Properties predicted by machine learning (not simulated directly):

an ML model of a dielectric-dependent hybrid with spin–orbit coupling run on junction between K₀.₅Na₀.₅NbO₃ and SrSn₀.₅Ti₀.₅O₃ on a (001) LaScO₃ substrate (remark: this method failed a lab check) finished: VBO (K₀.₅Na₀.₅NbO₃ − SrSn₀.₅Ti₀.₅O₃) = 0.44 eV
ML-r2SCAN run on LaNaO3 in Pbcm finished: me* = 1.37 m_0